According to ML-DFT (r2SCAN), TiMoAsO (space group P4/nmm, tetragonal) has an elastic stiffness C13 of 87 GPa.
According to ML-DFT (r2SCAN), Ca6AuAl (space group C2/m, monoclinic) has an elastic stiffness C13 of 17 GPa.
According to ML-DFT (r2SCAN), Pd3Ga2Se2 (space group R-3m, rhombohedral) has an elastic stiffness C13 of 58 GPa.
At the ML-r2SCAN+U+rVV10 level, RbFeI3 (space group Pnma) shows an elastic stiffness C13 of 11 GPa.
At the ML-DFT (r2SCAN) level, Ag6V2O5(SbO4)2 (space group P-1, triclinic) shows an elastic stiffness C13 of 67 GPa.
At the ML-r2SCAN+rVV10 level, KPt2Se3 (space group R-3m, rhombohedral) shows an elastic stiffness C13 of 15 GPa.
According to ML-DFT (r2SCAN), Ag7IrF12 (space group P-1, triclinic) has an elastic stiffness C13 of 40 GPa.
At the ML-DFT (r2SCAN) level, Mg3RuGa3Al2 (space group P-62m, hexagonal) shows an elastic stiffness C13 of 55 GPa.
According to ML-DFT (r2SCAN), Sc5Zr4Zn (space group P4/mmm) has an elastic stiffness C13 of 56 GPa.
At the ML-r2SCAN+rVV10 level, BeAlAsTe (space group R3m, rhombohedral) shows an elastic stiffness C13 of 34 GPa.
At the ML-DFT (r2SCAN) level, In6Ga2CuIr5W6 (space group P-6m2, hexagonal) shows an elastic stiffness C13 of 108 GPa.
According to ML-DFT (r2SCAN), Al2GaNi27Sn6 (space group I4/mmm) has an elastic stiffness C13 of 150 GPa.
At the ML-r2SCAN+rVV10 level, AcSiBi (space group Cmcm, orthorhombic) shows an elastic stiffness C13 of 37 GPa.
At the ML-r2SCAN+rVV10 level, MgSn4As5 (space group C2/m, monoclinic) shows an elastic stiffness C13 of 31 GPa.
At the ML-r2SCAN+rVV10 level, C4H12O6P2 (space group P3, trigonal) shows an elastic stiffness C13 of 11 GPa.
According to ML-DFT (r2SCAN), NaBaP3O9 (space group P-1, triclinic) has an elastic stiffness C13 of 28 GPa.